Estimates from a network trained on simulations (not calculations):

When the sodium strontium hafnium hydride Na$_2$SrHfH$_8$ in P4/ncc, tetragonal is calculated with ML-r2SCAN meta-GGA, the hole effective mass in the ab plane is 2.87 m₀.
When In$_2$CF$_2$ in R$\bar{3}$m, rhombohedral is calculated with ML-r2SCAN+rVV10, the hole effective mass in the ab plane is 1.41 m₀.
When SiNiAs$_2$O$_8$ in P$\bar{3}$m1, trigonal is calculated with ML-r2SCAN+U, the hole effective mass in the ab plane is 4.0 m₀.
We ran ML-r2SCAN+rVV10 on Ba5Bi2OTe in P4/mmm and found that its hole effective mass in the ab plane is 0.218 m₀.
When the rubidium sodium iridium fluoride Rb$_2$NaIrF$_6$ in P$\bar{3}$m1, trigonal is calculated with ML-r2SCAN+rVV10, the hole effective mass in the ab plane is 26.4 m₀.
When SrRhCl$_2$F$_3$ in P3$_1$21, trigonal is calculated with ML-r2SCAN meta-GGA, the hole effective mass in the ab plane is 13.7 m₀.
We ran ML-r2SCAN meta-GGA on the barium calcium oxide Ba$_4$CaO$_5$ in I4/m, tetragonal and found that its hole effective mass in the ab plane is 1.55 m₀.
When AgZn2GaSe4 in I-42m is calculated with ML-r2SCAN meta-GGA, the hole effective mass in the ab plane is 0.76 m₀.
We ran ML-r2SCAN+rVV10 on CdInSbTe in R3m, rhombohedral and found that its hole effective mass in the ab plane is 0.32 m₀.
We ran ML-r2SCAN meta-GGA on the rubidium gallium fluoride Rb$_2$GaF$_5$ in P4/mmm, tetragonal and found that its hole effective mass in the ab plane is 7.0 m₀.
When Mn(TeO$_4$)$_2$ in R3, rhombohedral is calculated with ML-r2SCAN+U, the hole effective mass in the ab plane is 11.8 m₀.
When Rb$_3$Y(AsO$_4$)$_2$ in P$\bar{3}$m1, trigonal is calculated with ML-r2SCAN meta-GGA, the hole effective mass in the ab plane is 7.7 m₀.